Values estimated by a neural network for materials that may not exist (not first-principles results):

| compound | symmetry | case | functional | remark | result |
|---|---|---|---|---|---|
| Cs2Hf3OF12 | R-3m | - | ML-r²SCAN with spin–orbit coupling | - | r2SCAN gap with SOC 6.99 eV |
| CsSc3O5 | Pnma | - | ML-r²SCAN with spin–orbit coupling | - | valence-band spin splitting Δ_v 0.00 meV |
| PrAuHg | P-62m | - | ML-DFT (r2SCAN) | - | density ρ 12.3 g/cm3 |
| MgZnGe2As4 | I-4 | - | ML-DFT (r2SCAN) | - | vibrational Helmholtz energy A_vib at 200 K 11.1 meV/atom |
| Sr4Ge4Te9Se3 | I-4m2 | - | ML-hybrid DFT (HSE06) | - | predicted electronic band gap E_g with SOC included 0.77 eV |
| NaSi2N3 | P3_1 | - | ML-GW (G0W0@r²SCAN) | - | predicted direct gap E_g^dir 6.70 eV |
| CsAg2TaSe4 | Ama2 | - | ML-r²SCAN with spin–orbit coupling | - | k-linear conduction-band spin-splitting coefficient 0.2530 eV Å |
| TiO(SO4) | Pnma | - | ML-r²SCAN with spin–orbit coupling | - | k-linear conduction-band spin-splitting coefficient 0.0000 eV Å |
| alpha-UOF4 | - | - | ML-r²SCAN shifted to the HSE06 gap | - | ordinary index n_o at 589 nm (E ⊥ c) 1.66 |
| Pd3PS4 | P-43m | - | ML-DFT (r2SCAN) | - | density ρ 5.17 g/cm3 |
| CrTiO4(SeO4) | P1 | - | ML-DFT (r2SCAN) | - | elastic constant C13 19 GPa |
| Zr3Be2FeSi3 | R3m | - | ML-DFT (r2SCAN) | - | mean phonon frequency 304 1/cm |
| Ca2PN3 | Cmc21 | Si on N's site | ML-r²SCAN with HSE06 band edges | further charges may be stable | trap depth E_c − E_t (0/-) 2.30 eV |
| S13H9FO3 | P-1 | - | ML-r²SCAN+rVV10 | - | energy separation between the two highest valence bands 0.013 eV |
| Ca2Hf7O16 | R-3 | - | ML-DFT (r2SCAN) | - | zero-point energy 65.4 meV/atom |
| Pd5AgP | P4/mmm | - | ML-DFT (r2SCAN) | - | solar absorptivity of the opaque material 38.5 % |